| formula | symmetry | theory | remark | maximum zone-center phonon frequency (no LO-TO splitting) [cm-1] |
|---|---|---|---|---|
| LiAlO<sub>2</sub> | No. 194 | ML-DFT (r2SCAN) | without LO-TO splitting | 771 |
| NaBr | No. 225 | ML-r²SCAN+rVV10 | without LO-TO splitting | 145 |
| KMgMnMoF10 | P-1 | ML-r²SCAN+U | without LO-TO splitting | 638 |
| NaCl·H<sub>2</sub>O | No. 51 | ML-r²SCAN+rVV10 | without LO-TO splitting | 3775 |
| LaCrCo<sub>2</sub>O<sub>3</sub>F<sub>7</sub> | No. 64 | ML-r²SCAN+U | without LO-TO splitting | 878 |
| Gd<sub>3</sub>Dy<sub>2</sub>Nb<sub>5</sub>O<sub>20</sub> | No. 15 | ML-DFT (r2SCAN) | without LO-TO splitting | 840 |
| NiTiTeO6 | Pmc21 | ML-r²SCAN+U | without LO-TO splitting | 795 |
| Lu<sub>3</sub>YTe<sub>6</sub> | No. 11 | ML-r²SCAN+rVV10 | without LO-TO splitting | 179 |
| Mn5In4Ni6Ir5 | Fm-3m | ML-DFT (r2SCAN) | without LO-TO splitting | 247 |
| TiLi<sub>3</sub> | No. 194 | ML-DFT (r2SCAN) | without LO-TO splitting | 439 |
| Gd<sub>2</sub>MgTc<sub>2</sub> | No. 127 | ML-DFT (r2SCAN) | without LO-TO splitting | 270 |
| Ca<sub>4</sub>As<sub>2</sub>O<sub>9</sub> | No. 165 | ML-DFT (r2SCAN) | without LO-TO splitting | 740 |
| Zn<sub>3</sub>MnO<sub>4</sub> | No. 31 | ML-PBEsol+U | without LO-TO splitting | 541 |
| La2GeI2 | P-3m1 | ML-r²SCAN+rVV10 | without LO-TO splitting | 180 |
| Cd<sub>3</sub>AsI<sub>2</sub>F | No. 6 | ML-r²SCAN+rVV10 | without LO-TO splitting | 327 |
| K<sub>4</sub>Zn<sub>6</sub>Si<sub>3</sub>H<sub>20</sub> | No. 166 | ML-DFT (r2SCAN) | without LO-TO splitting | 2117 |
| ordered K<sub>0.5</sub>Na<sub>0.5</sub>Mg<sub>2</sub>Cu<sub>2</sub>F<sub>7</sub> | No. 2 | ML-DFT (r2SCAN) | without LO-TO splitting | 532 |
| ErHfN<sub>2</sub> | No. 194 | ML-DFT (r2SCAN) | without LO-TO splitting | 591 |
| Pr3Cu3Sb4 | I-43d | ML-DFT (r2SCAN) | without LO-TO splitting | 182 |
| Rb<sub>3</sub>K<sub>3</sub>HgF<sub>8</sub> | No. 166 | ML-DFT (r2SCAN) | without LO-TO splitting | 333 |
| AsMoO<sub>2</sub> | No. 7 | ML-r²SCAN+U | without LO-TO splitting | 651 |
| Rb6SnGe2S7 | P63mc | ML-r²SCAN+rVV10 | without LO-TO splitting | 387 |
| ThHf2GeO8 | Cm | ML-DFT (r2SCAN) | without LO-TO splitting | 782 |
| EuPaO4 | I41/amd | ML-DFT (r2SCAN) | without LO-TO splitting | 613 |